# Predictions of a model fitted to DFT

compound & symmetry & system & functional & result \\
\hline
Ni(001) on Mg2SiO4(100) (olivine structure) & - & - & ML-r²SCAN+rVV10 with HSE06 band edges & electron barrier 3.33 eV \\
Cs6SeI4 & C2/c & (100) surface & ML-r²SCAN+rVV10 & surface energy 0.18 J/m² \\